## amorphous Al2O3 covered by ZrW
ML-DFT-r2SCAN results
remark: a learned potential made the glass
unrelaxed work of adhesion: 3.31 J m-2

## amorphous ZrO2 covered by crystalline Ti3HfN4, with 7 O/nm² at the interface
ML-DFT-r2SCAN results
remark: a learned potential made the glass
unrelaxed work of adhesion: 4.94 J m-2

## amorphous ZrO2 covered by La3Os
ML-DFT-r2SCAN results
remark: a learned potential made the glass
unrelaxed work of adhesion: 3.46 J m-2

## amorphous ZrO2 covered by W3Cd
ML-DFT-r2SCAN results
remark: a learned potential made the glass
unrelaxed work of adhesion: 1.36 J m-2

## amorphous HfO2 covered by crystalline AlMo, with 2 O/nm² at the interface
ML-DFT-r2SCAN results
remark: a learned potential made the glass
unrelaxed work of adhesion: 2.73 J m-2

## amorphous HfO2 covered by Lu3Zn, with 7 O/nm² at the interface
ML-DFT-r2SCAN results
remark: a learned potential made the glass
unrelaxed work of adhesion: 4.02 J m-2

## amorphous HfO2 covered by largely disordered NiZr
ML-DFT-r2SCAN results
remark: a learned potential made the glass
unrelaxed work of adhesion: 3.82 J m-2

## amorphous HfO2 covered by Lu3Y
ML-DFT-r2SCAN results
remark: a learned potential made the glass
unrelaxed work of adhesion: 4.24 J m-2